# Neural-network predictions (not first-principles results)

1. tetragonal Sn(101) on top of cubic IrP3(110): ML-r2SCAN+rVV10 shortest distance across the interface 2.58 angstrom
2. Fm-3m BaS(100) on Immm RbO(001), fit 2: ML-r2SCAN+rVV10 shortest distance across the interface 3.53 angstrom
3. hexagonal La(0001) on top of tetragonal Bi2O2Se(103): ML-r2SCAN+rVV10 shortest distance across the interface 2.31 angstrom
4. rhombohedral CaCN2(01-12) on top of cubic ZnGa2O4(110): ML-r2SCAN+rVV10 shortest distance across the interface 1.99 angstrom
5. P4/mmm FePt(101) on F-43m BAs(100): ML-r2SCAN+rVV10 shortest distance across the interface 2.09 angstrom
6. Fm-3m Co2FeSi(111) on I4/mmm Sr4As2O(001), fit 2: ML-r2SCAN+rVV10 shortest distance across the interface 2.49 angstrom
7. cubic CoSi2(111) on top of orthorhombic Li2PdO2(011): ML-r2SCAN+rVV10 shortest distance across the interface 1.74 angstrom
8. monoclinic TiO(20-1) on top of fcc Au(100): ML-r2SCAN+rVV10 shortest distance across the interface 2.65 angstrom
9. tetragonal CuAl2(101) on top of cubic Ge(111): ML-r2SCAN+rVV10 shortest distance across the interface 2.43 angstrom
10. cubic Ir(110) on top of γ-AgI(100): ML-r2SCAN+rVV10 shortest distance across the interface 2.69 angstrom
11. rhombohedral CrCl3(0001) on top of tetragonal Si3Ge(110) [diamond structure (100)], coincidence cell 2: ML-r2SCAN+rVV10 shortest distance across the interface 3.31 angstrom
12. cubic Fe(110) on top of cubic InP(110): ML-r2SCAN+rVV10 shortest distance across the interface 2.27 angstrom
13. tetragonal Ba2CaWO6(001) on top of trigonal Nd2O2S(01-11): ML-r2SCAN+rVV10 shortest distance across the interface 2.22 angstrom
14. δ-ZnCl2(010) on top of tetragonal Ba3In2O6(001): ML-r2SCAN+rVV10 shortest distance across the interface 1.87 angstrom
15. orthorhombic MgTi2O5(001) on top of cubic CdF2(110): ML-r2SCAN+rVV10 shortest distance across the interface 1.94 angstrom
16. cubic TaC(100) on top of tetragonal CuAl2(110): ML-r2SCAN+rVV10 shortest distance across the interface 2.00 angstrom
17. orthorhombic BaPbO3(110) on top of rhombohedral InSe(0001): ML-r2SCAN+rVV10 shortest distance across the interface 2.81 angstrom
18. hexagonal Ru7B3(10-10) on top of cubic LaN(100): ML-r2SCAN+rVV10 shortest distance across the interface 1.82 angstrom
19. P63/mmc WB2(0001) on Im-3m W(110), fit 2: ML-r2SCAN+rVV10 shortest distance across the interface 2.60 angstrom
20. tetragonal Nb5Se4(110) on top of tetragonal MoO2(100), coincidence cell 2: ML-r2SCAN+rVV10 shortest distance across the interface 2.01 angstrom
21. Cmcm YSi(111) on Fm-3m Ni(100): ML-r2SCAN+rVV10 shortest distance across the interface 2.24 angstrom
22. P42/ncm AuBr(001) on Pnma SnS(100): ML-r2SCAN+rVV10 shortest distance across the interface 3.46 angstrom
23. Pm-3n V3Si(110) on I41/amd BaCu2O2(001): ML-r2SCAN+rVV10 shortest distance across the interface 1.86 angstrom
24. cubic V3Sb(111) on top of fcc Al(111): ML-r2SCAN+rVV10 shortest distance across the interface 2.50 angstrom
25. orthorhombic K2S3(110) on top of cubic KMgF3(100): ML-r2SCAN+rVV10 shortest distance across the interface 2.57 angstrom
26. tetragonal HfSiS(001) on top of rhombohedral Al2O3(11-23), coincidence cell 2: ML-r2SCAN+rVV10 shortest distance across the interface 2.53 angstrom
27. trigonal BeF2(10-11) on top of tetragonal ThOTe(001): ML-r2SCAN+rVV10 shortest distance across the interface 2.62 angstrom
28. Fm-3m Ca(111) on I41/a SrMoO4(101): ML-r2SCAN+rVV10 shortest distance across the interface 2.19 angstrom
29. hexagonal MoSe2(0001) on top of cubic Sc3InN(100): ML-r2SCAN+rVV10 shortest distance across the interface 2.76 angstrom
30. hexagonal PtSb(10-10) on top of trigonal CaI2(0001), coincidence cell 2: ML-r2SCAN+rVV10 shortest distance across the interface 3.72 angstrom
31. tetragonal FePt(100) on top of orthorhombic ScAlN2(110) [wurtzite (10-10)]: ML-r2SCAN+rVV10 shortest distance across the interface 1.99 angstrom
32. C2/m Ni3Sn4(100) on P2/c InTaO4(110): ML-r2SCAN+rVV10 shortest distance across the interface 1.90 angstrom